Rough figures, taken from calculations and perturbed at random

| Formula | Space group | System | Theory | Remark | Result |
|---|---|---|---|---|---|
| HfZrO4 | Pc | first-neighbour pair formed by one Si atom in place of a host Hf atom and F substituting for O, an ordered alloy | approximate HSE06 | some electrons of F_O–Si_Hf(-3) may be the host's own; some electrons of Si_Hf(-2) may be the host's own | fixed-charge binding energy (q = -3) 0.78 eV |
| TiO2 | P42/mnm | C_O with a neighbouring V_O in the 0 charge state, rutile | approximate HSE06 | The test that the top is a first-order saddle didn't settle | migration barrier (in all three dimensions) 1.7 eV |
| 2H-WS2 | P63/mmc | N_S-N_S pair | approximate HSE06 | N_S–N_S(-1) has its parts in two layers; N_S–N_S(-2) has its parts in two layers | -1/-2 charge-state transition energy above the VBM 0.57 eV |
| zinc-blende GaP | F-43m | nearest-neighbor pair of a missing Ga atom and a S_P substitution | approximate HSE06 | - | transition level for -1/-2 relative to the VBM 0.92 eV |
| hexagonal GaN | - | Ge on Ga's site next to Li on Ga's site | approximate HSE06 | - | binding energy of the complex formed via Ge_Ga(+1) + Li_Ga(-1) → Ge_Ga–Li_Ga(0) 0.54 eV |
| B4 ZnO | - | Cu replacing a Zn atom next to substitutional In on the Zn sublattice | approximate HSE06 | - | association energy for Cu_Zn(0) + In_Zn(+1) → Cu_Zn–In_Zn(+1) -0.03 eV |
| bixbyite In2O3 | - | nearest-neighbor pair of tungsten in place of one indium atom and tin replacing an indium atom | approximate HSE06 | - | binding energy, neutral complex from neutral partners -0.38 eV |
| zinc-blende SiGe | F-43m | Sb_Si-V_Si pair, an ordered alloy | approximate HSE06 | Sb_Si–v_Si(+1) can rearrange into a lower defect; Sb_Si–v_Si(0) can rearrange into a lower defect; Sb_Si–v_Si can rearrange into a lower defect | +1/0 level, VBM-referenced 0.66 eV |